Machine-learning estimates, not calculations

[ML-predicted HSE] CdTe [F-43m], W migration by the interstitial mechanism, zinc-blende, charge 0: migration barrier = 1.01 eV
[ML-predicted r²SCAN] SiC (silicon carbide) [F4̄3m], oxygen–vacancy pair moving on the carbon sublattice, 3C, singly positive: migration barrier = 4.48 eV